Crystal & Theory & Remark & Result \\
\hline
GaAs$_{0.9375}$P$_{0.0625}$/In$_{0.0625}$Al$_{0.8125}$Ga$_{0.125}$As heterojunction, strained to GaAs (001) & ML-HSE06+SOC & this method failed a lab check & conduction band lineup (In$_{0.0625}$Al$_{0.8125}$Ga$_{0.125}$As measured from GaAs$_{0.9375}$P$_{0.0625}$) 0.1 eV \\
AlAs/Al$_{0.5625}$Ga$_{0.4375}$P heterojunction, strained to Ge (110) & ML-HSE06+SOC & this method failed a lab check & conduction band lineup (Al$_{0.5625}$Ga$_{0.4375}$P measured from AlAs) -0.1 eV \\
Al0.125Ga0.875Sb/Zn0.6875Cd0.3125S0.375Te0.625 on InAs(001) & ML-HSE06+SOC & this method failed a lab check & conduction band lineup (Zn$_{0.6875}$Cd$_{0.3125}$S$_{0.375}$Te$_{0.625}$ measured from Al$_{0.125}$Ga$_{0.875}$Sb) -0.2 eV \\
AlAs$_{0.75}$Sb$_{0.25}$/In$_{0.0625}$Al$_{0.1875}$Ga$_{0.75}$As$_{0.8125}$Sb$_{0.1875}$ heterojunction, strained to InP (001) & ML-HSE06+SOC & this method failed a lab check & conduction band lineup (In$_{0.0625}$Al$_{0.1875}$Ga$_{0.75}$As$_{0.8125}$Sb$_{0.1875}$ measured from AlAs$_{0.75}$Sb$_{0.25}$) -0.3 eV \\
AlSb/In$_{0.5625}$Ga$_{0.4375}$As$_{0.0625}$P$_{0.9375}$ heterojunction, strained to InAs (001) & ML-HSE06+SOC & this method failed a lab check & conduction band lineup (In$_{0.5625}$Ga$_{0.4375}$As$_{0.0625}$P$_{0.9375}$ measured from AlSb) -0.9 eV \\
CdS$_{0.5625}$Te$_{0.4375}$/InAs$_{0.875}$Sb$_{0.125}$ heterojunction, strained to AlAs$_{0.3125}$Sb$_{0.6875}$ (001) & ML-HSE06+SOC & this method failed a lab check & conduction band lineup (InAs$_{0.875}$Sb$_{0.125}$ measured from CdS$_{0.5625}$Te$_{0.4375}$) -0.5 eV \\
Ga/Hg$_{0.25}$Mg$_{0.75}$S heterojunction, strained to GaAs (110) & ML-HSE06+SOC & this method failed a lab check & conduction band lineup (Hg$_{0.25}$Mg$_{0.75}$S measured from Ga) -0.3 eV \\
Al$_{0.625}$Ga$_{0.375}$As$_{0.8125}$P$_{0.1875}$/GaSb heterojunction, strained to GaAs (110) & ML-HSE06+SOC & this method failed a lab check & conduction band lineup (GaSb measured from Al$_{0.625}$Ga$_{0.375}$As$_{0.8125}$P$_{0.1875}$) -0.2 eV \\
In$_{0.3125}$Al$_{0.5}$Ga$_{0.1875}$As/In$_{0.125}$Al$_{0.75}$Ga$_{0.125}$As$_{0.6875}$Sb$_{0.3125}$ heterojunction, strained to InP (001) & ML-HSE06+SOC & this method failed a lab check & conduction band lineup (In$_{0.125}$Al$_{0.75}$Ga$_{0.125}$As$_{0.6875}$Sb$_{0.3125}$ measured from In$_{0.3125}$Al$_{0.5}$Ga$_{0.1875}$As) 0.4 eV \\
In$_{0.125}$Ga$_{0.875}$As/Al$_{0.5}$Ga$_{0.5}$As heterojunction, strained to InP (001) & ML-HSE06+SOC & this method failed a lab check & conduction band lineup (Al$_{0.5}$Ga$_{0.5}$As measured from In$_{0.125}$Ga$_{0.875}$As) 0.6 eV \\
MgS$_{0.5}$Se$_{0.5}$/In$_{0.0625}$Al$_{0.9375}$As heterojunction, strained to In$_{0.5}$Al$_{0.5}$As (001) & ML-HSE06+SOC & this method failed a lab check & conduction band lineup (In$_{0.0625}$Al$_{0.9375}$As measured from MgS$_{0.5}$Se$_{0.5}$) -0.3 eV \\
Al$_{0.8125}$Ga$_{0.1875}$P/Al$_{0.1875}$Ga$_{0.8125}$P heterojunction, strained to GaAs (001) & ML-HSE06+SOC & this method failed a lab check & conduction band lineup (Al$_{0.1875}$Ga$_{0.8125}$P measured from Al$_{0.8125}$Ga$_{0.1875}$P) 0.2 eV \\
Al$_{0.25}$Ga$_{0.75}$N/In$_{0.375}$Ga$_{0.625}$N heterojunction, strained to AlN (10$\bar{1}$0) & ML-HSE06+SOC & this method failed a lab check & conduction band lineup (In$_{0.375}$Ga$_{0.625}$N measured from Al$_{0.25}$Ga$_{0.75}$N) -1.2 eV \\
AlAs$_{0.875}$Sb$_{0.125}$/In$_{0.3125}$Al$_{0.6875}$As heterojunction, strained to In$_{0.625}$Ga$_{0.375}$P (001) & ML-HSE06+SOC & this method failed a lab check & conduction band lineup (In$_{0.3125}$Al$_{0.6875}$As measured from AlAs$_{0.875}$Sb$_{0.125}$) 0.2 eV \\
Al$_{0.125}$Ga$_{0.875}$N/In$_{0.125}$Al$_{0.75}$Ga$_{0.125}$N heterojunction, strained to ZnO (0001) & ML-HSE06+SOC & this method failed a lab check & conduction band lineup (In$_{0.125}$Al$_{0.75}$Ga$_{0.125}$N measured from Al$_{0.125}$Ga$_{0.875}$N) 0.4 eV \\
Al$_{0.0625}$Ga$_{0.9375}$As/GaP$_{0.75}$Sb$_{0.25}$ heterojunction, strained to AlAs$_{0.5}$Sb$_{0.5}$ (001) & ML-HSE06+SOC & this method failed a lab check & conduction band lineup (GaP$_{0.75}$Sb$_{0.25}$ measured from Al$_{0.0625}$Ga$_{0.9375}$As) 0.2 eV \\
MgS0.375Te0.625/Zn0.25Cd0.5625Mg0.1875Te on AlAs0.375Sb0.625(001) & ML-HSE06+SOC & this method failed a lab check & conduction band lineup (Zn$_{0.25}$Cd$_{0.5625}$Mg$_{0.1875}$Te measured from MgS$_{0.375}$Te$_{0.625}$) -0.3 eV \\
In0.125Ga0.875As0.25Sb0.75/Al0.25Ga0.75As0.0625Sb0.9375 on InP(001) & ML-HSE06+SOC & this method failed a lab check & conduction band lineup (Al$_{0.25}$Ga$_{0.75}$As$_{0.0625}$Sb$_{0.9375}$ measured from In$_{0.125}$Ga$_{0.875}$As$_{0.25}$Sb$_{0.75}$) 0.4 eV \\
GaSb/In$_{0.0625}$Ga$_{0.9375}$Sb heterojunction, strained to Al$_{0.6875}$Ga$_{0.3125}$Sb (001) & ML-HSE06+SOC & this method failed a lab check & conduction band lineup (In$_{0.0625}$Ga$_{0.9375}$Sb measured from GaSb) -0.1 eV \\
Zn$_{0.875}$Cd$_{0.125}$Se/Ge heterojunction, strained to Si$_{0.625}$Ge$_{0.375}$ (001) & ML-HSE06+SOC & this method failed a lab check & conduction band lineup (Ge measured from Zn$_{0.875}$Cd$_{0.125}$Se) 0.1 eV \\
InP/InAs$_{0.5}$Sb$_{0.5}$ heterojunction, strained to GaAs (001) & ML-HSE06+SOC & this method failed a lab check & conduction band lineup (InAs$_{0.5}$Sb$_{0.5}$ measured from InP) -0.3 eV \\
In$_{0.1875}$Ga$_{0.8125}$As$_{0.6875}$Sb$_{0.3125}$/InAs$_{0.9375}$P$_{0.0625}$ heterojunction, strained to Al$_{0.875}$Ga$_{0.125}$Sb (001) & ML-HSE06+SOC & this method failed a lab check & conduction band lineup (InAs$_{0.9375}$P$_{0.0625}$ measured from In$_{0.1875}$Ga$_{0.8125}$As$_{0.6875}$Sb$_{0.3125}$) -0.2 eV \\
InAs/In0.5625Al0.4375P on GaSb(001) & ML-HSE06+SOC & this method failed a lab check & conduction band lineup (In$_{0.5625}$Al$_{0.4375}$P measured from InAs) 0.8 eV \\
Si$_{0.125}$Ge$_{0.875}$/GaAs$_{0.875}$P$_{0.125}$ heterojunction, strained to Ge (001) & ML-HSE06+SOC & this method failed a lab check & conduction band lineup (GaAs$_{0.875}$P$_{0.125}$ measured from Si$_{0.125}$Ge$_{0.875}$) 0.0 eV \\